Approximate values: calculated results with some random noise added.

Applied to ZrSeS on Sb2Te3 (remark: this method failed a lab check: barrier for holes), approximate r²SCAN+rVV10 with HSE06 band edges gives the band offset VBM(Sb2Te3) − VBM(ZrSeS) as 0.55 eV.
The table lists the approximate r2SCAN ΔE_seg (bulk Si → interface) for lead occupying Ge or Si lattice sites at the interface of germanium on (111)-oriented silicon (1.95 x 10^14 cm^-2) as -0.02 eV.
Next is interstitial Al (Al_i) diffusion in cubic ZnS (F-43m, zinc-blende, charge state +1), where approximate HSE06 puts the 3D migration barrier at 0.21 eV.
Based on approximate r2SCAN, the charge-state transition level (−/+) referenced to the VBM for a nearest-neighbor Si_Hf–Ta_Hf pair in ferroelectric orthorhombic HfO2 is estimated at 4.3 eV.
The interfacial interstitial energy relative to the main interface site obtained with approximate HSE06 for the AlN/GaN(0001) heterojunction with an interfacial Cl interstitial (2.85 x 10^14 cm^-2) is -0.1 eV.
For a system consisting of Cl on C's site next to P on C's site in 4H-SiC (P63mc) (remark: Cl_C–P_C(+4) may not be converged), the approximate HSE06 charge-state transition level (3+/4+) referenced to the VBM is about 1.2 eV.
Q: What is the approximate r²SCAN+rVV10 with HSE06 band edges Schottky barrier Φp for Fm-3m Pt(110) on Fm-3m Mg2Si(111) (remark: this method failed a lab check: a barrier's change between two metals on one substrate)? A: about 0.1 eV.
Next is a nearest-neighbor Mg_C–O_C pair in diamond (C), where approximate r2SCAN puts the E_rel (lowest found at r = 2.52 Å, q = 0, zero at the nearest pair) at about 4.61 eV.
System: Ag on Zn's site next to interstitial Zn in wurtzite ZnO (P63mc); functional: approximate HSE06; pair binding energy (EF at the CBM, > 0 is attractive): 2.3 eV.
Note that the approximate r²SCAN+rVV10 with HSE06 band edges band offset VBM(HfSeS) − VBM(PtTe2) for PtTe2 on HfSeS (remark: unreliable, as it has next to no gap; this method failed a lab check: barrier for holes) is about -1.20 eV.
With approximate r2SCAN, the charge-state transition level (−/0) referenced to the VBM for a nearest-neighbor C_N–O_N pair in h-BN (remark: at or just beyond a band edge in HSE06) is about 5.25 eV.
With exchange and correlation described by approximate r2SCAN, the highest saddle-point energy for solute jumps for diffusion of the P_Ge-v_Ge complex in cubic Ge (Fd-3m, diamond-cubic, charge state -1) (remark: At the lowest form or the saddle a carrier is only weakly bound, and spreads over much of the supercell) is about 1.53 eV.
At the approximate r2SCAN level, the Ea for diffusion for diffusion of the Re_Ti-v_Ti complex in hexagonal Ti (P63/mmc, hcp) is about 2.80 eV.
In this work, the pair binding energy ((Al_Si-S_O) (q = -1) from Al_Si (q = -1) + S_O (q = 0), > 0 is attractive) for a nearest-neighbor Al_Si–S_O pair in low quartz (SiO2) at the approximate HSE06 level is 0.24 eV.
If approximate r²SCAN (Ansatz, on a learned potential's structure, coarse mesh) is used for a Σ27(115) copper grain boundary with oxygen occupying interstice 1, the resulting E_seg per defect is about -0.94 eV.
In approximate r2SCAN, the Em in the (0 0 1) plane associated with Be migration by the interstitial mechanism in InGaAs2 (P-4m2, ordered zinc-blende, charge +2) is about 0.63 eV.
For interstitial Ta (Ta_i) diffusion in orthorhombic YF3 (Pnma, orthorhombic, charge state +5) (remark: The lowest form's or the saddle's largest moves, in the smaller cell and then in HSE06, add up to over 0.8 Å, so HSE06's value is less sure), we find the approximate r2SCAN upper limit of the migration energy for three-dimensional diffusion to be about 1.91 eV.
[approximate HSE06] The pair binding energy ((Sn_Si-N_i) (q = -1) from Sn_Si (q = 0) + N_i (q = -1), > 0 is attractive) for Sn on Si's site next to interstitial N in diamond cubic Si (Fd-3m) is 0.15 eV.
